compound	theory	remark	effective work of adhesion min(W_sep, 2γ_metal) [J m⁻²]
V (110) bonded to zinc blende-structured BAs (110)	ML-r2SCAN+rVV10	this method failed a lab check	3.47
TiAl(101) on Li3PO4(110) (lithiophosphate structure)	ML-r2SCAN+rVV10	this method failed a lab check	0.60